Surrogate-model predictions

{"formula": "monoclinic HfO2", "sg": "P21/c", "case": "Lu on Hf's site next to Sn on Hf's site", "xc": "estimated HSE06", "remark": "shallow levels aren't counted", "-1/-3 charge-state transition energy above the VBM [eV]": 4.73}